Machine-learning estimates, not calculations

Task: estimate the ML-estimated r²SCAN+rVV10 result for cubic LaNi2(100)/cubic HfW2(110).
Answer: work of separation (WoS) 4 J/m^2

Q: What does ML-estimated r²SCAN+rVV10 give for tetragonal Y2BiO2(001)/hexagonal Ta2AlC(0001)?
A: The work of separation (WoS) is 3.1 J/m^2.

Task: estimate the ML-estimated r²SCAN+rVV10 result for WC-type ZrTe(10-10)/orthorhombic perovskite GdGaO3(100) (remark: this method failed a lab check: work of separation).
Answer: work of separation (WoS) 0.4 J/m^2

Task: estimate the ML-estimated r²SCAN+rVV10 result for P2/c GdTaO4(001) on R-3m NaHF2(11-20).
Answer: work of separation (WoS) 0.9 J/m^2